Q: What does ML-r²SCAN give for orthorhombic Sr3Al2Ge2 in Immm?
A: The phonon-limited resistivity at 300 K is 63 μΩ cm.

Q: What does ML-r2SCAN+rVV10 with HSE06 band edges give for Ba2ZnBi2(110) (Ibam) contacted by Gd2BiO2(103) (I4/mmm) (remark: this method failed a lab check; 4f levels left out)?
A: The electron barrier is 0.35 eV.

Q: What does ML-r2SCAN and r2SCAN+rVV10 give for rhombohedral B18As2O in R3?
A: The electronic permittivity is 6.96.

Task: estimate the ML-HSE06 + spin-orbit coupling result for AlAs/AlAs0.125Sb0.875 on AlP(001) (remark: this method failed a lab check).
Answer: electron barrier from the first layer into the second -0.18 eV

Q: What does ML-HSE06 give for InRhO3 perovskite?
A: The electronic permittivity is 6.71.

Q: What does ML-r²SCAN give for a neutral missing aluminum atom in tetragonal Ti2AuAl2 in P4/mbm (Al-rich)?
A: The defect formation energy is 2.19 eV.

Q: What does an ML model of a dielectric-dependent hybrid + spin-orbit coupling give for the BaTiO3/PbSnO3 interface (substrate: CaZr0.5Hf0.5O3(001)) (remark: this method failed a lab check)?
A: The electron barrier from the first layer into the second is 0.22 eV.

Task: estimate the ML-r²SCAN result for monoclinic Sr5ZnNi2B2N3 in C2/m.
Answer: phonon-limited resistivity at 300 K 34.2 μΩ cm

Q: What does ML-r2SCAN+U give for tetragonal PbGaCrO4 in P4_122?
A: The bulk modulus is 146 GPa.

Task: estimate the ML-r²SCAN result for the (111) surface of Cr2MnRuN in Amm2.
Answer: work function 4.61 eV

Q: What does ML-r2SCAN+rVV10 give for tetragonal Ag5TeSe2 in I4/mmm?
A: The energy of formation is -0.03 eV/atom.

Q: What does ML-r2SCAN+U give for orthorhombic Mn2HfWO8(010) surface in Cmmm (from the bulk band edges)?
A: The ionization energy is 6.85 eV.

Task: estimate the ML-r2SCAN+rVV10 result for W0.59Sn0.24Mg0.17O2.42 glass (remark: a learned potential made the glass).
Answer: density 5.76 g/cm³

Q: What does ML-r2SCAN+U give for cubic barium magnesium tungstate(111) surface in Fm-3m (from the bulk band edges)?
A: The ionization energy is 4.21 eV.

Q: What does ML-r²SCAN give for amorphous Te71Al23Ba6 oxynitride with 7% N (remark: a learned potential made the glass)?
A: The static dielectric constant is 15.6.

Task: estimate the ML-r²SCAN result for the (101) surface of Bi2Sn2O7 in P41212.
Answer: ionization energy 5.91 eV

Task: estimate the ML-r2SCAN+rVV10 result for amorphous Ti43Ta40Sn17 oxide (remark: a learned potential made the glass).
Answer: formation energy -2.95 eV/atom

Q: What does ML-HSE06 give for triclinic SiAg6Mo10O35 in P-1?
A: The predicted band gap is 3.16 eV.

Q: What does an ML model of a dielectric-dependent hybrid + spin-orbit coupling give for the K0.5Na0.5Ta0.25Nb0.75O3/LaSc0.5Al0.5O3 interface (substrate: LaGaO3(001)) (remark: this method failed a lab check)?
A: The electron barrier from the first layer into the second is 3.20 eV.

Q: What does ML-r²SCAN give for tetragonal rubidium hexafluoroscandate in P4/mnc?
A: The electronic permittivity by r2SCAN is 2.04.

Task: estimate the ML-r²SCAN result for rhombohedral Fe2Ag in R-3.
Answer: predicted band gap 0.00 eV

Q: What does ML-r2SCAN+rVV10 with HSE06 band edges give for Pb(111) on LaGaO3(010) (orthorhombic perovskite type)?
A: The electron barrier is 2.51 eV.

Q: What does ML-r²SCAN give for orthorhombic Ir2GaAs(110) surface in Pmn2_1?
A: The surface energy is 1.37 J/m2.

Q: What does ML-RPBE give for hexagonal LuFe4B(20-21) surface in P6/mmm?
A: The adsorption energy of N by RPBE is -1.40 eV.